Calculated results with some random noise added

Task: estimate the approximate HSE06 result for Al occupying one Zn site with Cu occupying one Zn site as its nearest neighbour in wurtzite ZnO.
Answer: energy released by the reaction Al_Zn(+1) + Cu_Zn(0) + e⁻ → Al_Zn–Cu_Zn(0) 0.5 eV